| formula | symmetry | system | method | result |
|---|---|---|---|---|
| orthorhombic Sn2GeRuS4 | No. 36 | (110) surface, from the bulk band edges | ML-DFT-HSE06 | ionization potential (IP) 5.19 eV |
| Mg2Zn2Hg7Se11 | P4/mmm | - | ML-r2SCAN+rVV10 | CBM effective mass 0.075 mₑ |